Machine-learning estimates, not calculations

## m-ZrO2, complex formed by P incorporated on the O sublattice and La incorporated on the Zr sublattice (P_O–La_Zr)
ML-estimated HSE06 hybrid DFT results
binding energy ((La_Zr-P_O)^•• formed from La_Zr′ + P_O^•••, > 0 is attractive): 1.14 eV